1. rhombohedral Bi (0001) covered by tetragonal FePt (101), lattice match 2: ML-r2SCAN+rVV10 (remark: this method failed a lab check) work of separation 1.41 J/m²
2. amorphous In–Sb–S (15 at.% In, 70 at.% Sb and 15 at.% S): ML-r2SCAN+rVV10 (remark: a learned potential made the glass) density 5.87 g/cm³
3. GaSb (110)–Nb4N5 interface: ML-r2SCAN interface energy 1.53 J/m²
4. amorphous Ge52Te29Se19: ML-r2SCAN+rVV10 (remark: a learned potential made the glass) density 5.25 g/cm³
5. amorphous HfBaOx (Hf:Ba = 91:9): ML-r2SCAN+rVV10 (remark: a learned potential made the glass) formation energy -3.71 eV/atom
6. Na3AgS2 (Ibam), interstitial Ag, in the growth that favours it most: ML-r2SCAN with HSE06 band edges (remark: further charges may be stable) formation energy with Fermi level in mid gap 1.43 eV
7. amorphous W0.61La0.39Ox: ML-r2SCAN+rVV10 (remark: a learned potential made the glass) Young's modulus 46.2 GPa
8. LiZr4AgO8 (lithium zirconium silver oxide) (Cmmm): ML-r2SCAN hole mass 1.84 m_e
9. amorphous Dy0.7Te0.3O1.65 on monolayer MoS2: ML-r2SCAN with hybrid band edges (remark: a learned potential made the glass; this method failed a lab check; 4f levels left out) electron barrier 2.46 eV
10. Zr5Te4 (zirconium telluride) (I4/m): ML-r2SCAN (remark: without LO-TO splitting) top optical phonon 217 cm-1
11. Sc6Ti4Fe12Ge9C (P1): ML-PBEsol shear modulus 86 GPa
12. TaCo5Ga4 (P4/mmm), (110) surface: ML-r2SCAN work function 4.81 eV